Calculated results with some random noise added

Within approximate HSE06, F(O)–N(O) in ordered Hf0.5Zr0.5O2 (Pc) (alloy with ordered site occupancy) is found to have a binding energy (energy released on pairing) for F(O)^-1 + N(O)^-1 -> (F(O)-N(O))^-2 of -0.19 eV. Within approximate HSE06, interstitial La diffusion in wurtzite AlN (3+ charge state) (remark: In r2SCAN a form with the displaced host atom further from the guest, or the host further rearranged, lies up to 1.0 eV below the lowest compact form) is found to have a migration energy in the (0 0 1) plane of 1.65 eV. V(O)–V(Ti) in rutile TiO2 (P4_2/mnm) was studied in approximate HSE06 (remark: sensitive to the host's soft mode; the host may rearrange around v_O–v_Ti(+1); the host may rearrange around v_Ti(-1)), where its binding energy (energy released on pairing) for V(O)^+2 + V(Ti)^-1 -> (V(O)-V(Ti))^+1 equals 1.45 eV. Within approximate r2SCAN, Sb migration by the interstitial mechanism in YOF (R-3m) (rhombohedral, charge +5) (remark: r2SCAN's barrier changed by +0.55 eV from the smaller supercell to the larger, so it may not be converged in the cell's size; In r2SCAN a form with the displaced host atom further from the guest, or the host further rearranged, lies up to 0.5 eV below the lowest compact form; In r2SCAN the search met a form with two or more host atoms on other elements' sites, 2.2 eV under the path's top; The r2SCAN search in 96 sites also met a path whose top is at only about 1.3 eV; The lowest form's or the saddle's largest moves, in the smaller cell and then in HSE06, add up to over 0.8 Å, so HSE06's value is less sure) is found to have a migration energy in the (0 0 1) plane of 2.2 eV. Within approximate HSE06, Ge on La's site next to a vacancy of La in hexagonal La2O3 (P-3m1) (remark: the host may rearrange around Ge_La–v_La(0); Ge_La–v_La can rearrange into a lower defect; the host may rearrange around v_La(-1)) is found to have a binding energy (energy released on pairing) for Ge(La)^+1 + V(La)^-1 -> (Ge(La)-V(La))^0 of 0.27 eV. N(O)–V(O) in monoclinic HfO2 was studied in approximate HSE06, where its binding energy (energy released on pairing) for N(O)^-1 + V(O)^+2 -> (N(O)-V(O))^+1 equals 0.54 eV. Ga(Si)–Sn(Ge) in zinc-blende Si0.5Ge0.5 (F-43m) (alloy with ordered site occupancy) was studied in approximate HSE06 (remark: Sn_Ge(0) can rearrange into a lower defect), where its binding energy (energy released on pairing) for Ga(Si)^-1 + Sn(Ge)^0 -> (Ga(Si)-Sn(Ge))^-1 equals -0.1 eV. Within approximate HSE06, Si(Ga)–Ti(Ga) in beta-Ga2O3 (C2/m) is found to have a (+2/+1) thermodynamic transition level above the valence band edge of 3.17 eV. Within approximate HSE06, the V(Sr) defect in tetragonal SrTiO3 (I4/mcm) (remark: sensitive to the host's soft mode; the perfect host can distort, which the reference lacks; the host may rearrange around v_Sr(0)) is found to have a (0/-2) thermodynamic transition level above the valence band edge of 0.47 eV. Interstitial Ga diffusion in monoclinic ZrO2 (1+ charge state) was studied in approximate r2SCAN, where its migration energy along [1 0 1] equals 2.51 eV. Within approximate HSE06, the O(F) defect in cubic CaF2 is found to have a (0/-1) thermodynamic transition level below the conduction band edge of 5.16 eV. Within approximate r2SCAN, interstitial B diffusion in orthorhombic Si2N2O (1- charge state) is found to have a migration energy in the (0 0 1) plane of 3.67 eV. Within approximate HSE06, a vacancy of C next to a vacancy of Si in 4H-SiC (P63mc) (remark: v_Si can rearrange into a lower defect) is found to have a binding energy (energy released on pairing) for neutral pair from neutral constituents of 4.53 eV. Within approximate r2SCAN, interstitial N diffusion in C54 TiSi2 is found to have a migration energy along [0 1 1] of 0.6 eV. Al(Zn)–Li(Zn) in wurtzite ZnO was studied in approximate HSE06 (remark: a level of Li_Zn(0) may be missing; Li_Zn probably holds its hole too weakly here), where its binding energy (energy released on pairing) for Fermi energy at the valence band edge equals 0.27 eV. Cd(In)–Sn(In) in zinc-blende InP was studied in approximate HSE06, where its binding energy (energy released on pairing) for neutral pair from neutral constituents equals 1.31 eV. Within approximate HSE06, Ga on As's site next to interstitial H in zinc-blende GaAs (F-43m) is found to have a binding energy (energy released on pairing) for Fermi energy at the valence band edge of 0.88 eV. Within approximate HSE06, C(Al)–Ca(Al) in sapphire (Al2O3) is found to have a (0/-1) thermodynamic transition level above the valence band edge of 5.24 eV. As(Si)–Sn(Si) in c-Si was studied in approximate HSE06, where its binding energy (energy released on pairing) for Fermi energy at mid-gap equals -0.16 eV. Within approximate HSE06, the V(Si) defect in zircon-type ZrSiO4 (remark: the host may rearrange around v_Si(-1); v_Si can rearrange into a lower defect) is found to have a (-1/-4) thermodynamic transition level above the valence band edge of 3.01 eV. The F(O) defect in cubic Sc2O3 (Ia-3) was studied in approximate HSE06, where its (+1/0) thermodynamic transition level above the valence band edge equals 5.31 eV. Within approximate HSE06, B(Ga)–O(N) in wurtzite GaN (P6_3mc) is found to have a binding energy (energy released on pairing) for neutral pair from neutral constituents of 0.15 eV. Zr(Y)–H(i) in cubic Y2O3 (Ia-3) was studied in approximate HSE06, where its binding energy (energy released on pairing) for Zr(Y)^-1 + H(i)^-1 -> (Zr(Y)-H(i))^-2 equals 0.2 eV. B(Mg)–F(O) in rock-salt MgO was studied in approximate HSE06 (remark: B_Mg–F_O can rearrange into a lower defect), where its binding energy (energy released on pairing) for B(Mg)^0 + F(O)^+1 -> (B(Mg)-F(O))^+1 equals 0.58 eV.